We used a machine-learned model to estimate what the named method would give for every value below; these are not calculations or measurements. Some random noise has been added.

Density functional theory with surrogate r2SCAN+rVV10 puts the relaxed separation work for RuAl(110) bonded to Re-terminated ReB2(0001) with carbon at an areal density of 11.8 nm^-2 in between (remark: this method has passed no lab check, and failed one on pairs that react) at about 4.0 J/m2.
Turning to the Ta(110)/Ti5Si3(10-10) interface with 10.6 sulfur atoms per square nanometre (remark: not checked against measurements), the surrogate r²SCAN relaxed separation work amounts to 1.6 J/m2.
Turning to the Ag(001)/IrO2(100) interface with boron at 1.00 monolayer coverage (remark: this method has passed no lab check, and failed one on pairs that react), the surrogate r2SCAN+rVV10 interfacial work of separation amounts to 2.1 J/m2.
Entry for Rh(001) on LaScO3(100) with oxygen at a coverage of 1.08 ML between them (remark: this method failed a lab check: a work of adhesion's change between two substrates): surrogate r2SCAN+rVV10 work of separation (relaxed, with the impurity staying on whichever surface gives the lower energy) = about 1.4 J/m2.
Note on a layer of Sr(001) on a substrate of Ti-terminated TiB2(0001) with an amount of hydrogen equivalent to 0.83 ML sandwiched between them (remark: not checked against measurements): relaxed work of separation (impurity left on the energetically preferred surface) with surrogate r²SCAN is about 1.46 J/m2.
Evaluating the impurity-modified work of separation for Au(111) on BaWO4(001) with silicon at a coverage of 3/4 ML where the two meet (remark: not checked against measurements) with surrogate r²SCAN gives about 0.07 J/m2.
The predicted relaxed separation energy per unit area for an interface holding fluorine impurities at 3.9e14 cm⁻² between Li(110) and TaN-terminated Ta2N(-12-11) (remark: this method has passed no lab check, and failed one on pairs that react), using surrogate r2SCAN+rVV10, is 1.8 J/m2.
For the relaxed film-substrate work of separation of NiGe(210) coated with TiN(001), with nitrogen at 0.21 monolayer coverage at the boundary (remark: this method has passed no lab check, and failed one on pairs that react), surrogate r2SCAN+rVV10 yields 2.1 J/m2.
In this work, the relaxed separation energy per unit area for a layer of Os(0001) on a substrate of Pd2Si(11-21) with fluorine at 13.2 atoms per nm² sandwiched between them (remark: this method has passed no lab check, and failed one on pairs that react) at the surrogate r2SCAN+rVV10 level is about 0.6 J/m2.
